Formula & Symmetry & Method & ωp,min [eV] \\
\hline
MgRhAl & P2₁/c & ML-r2SCAN & 2.9 \\
Zn₆Cu₃Ni₃Pd₂Cl₂ & P4mm & ML-r2SCAN & 2.2 \\
ZnSn₇Hg₄Bi₈ & P4/mbm & ML-r2SCAN+rVV10 & 4.3 \\
BaLaZn & P4/nmm & ML-r2SCAN+rVV10 & 2.1 \\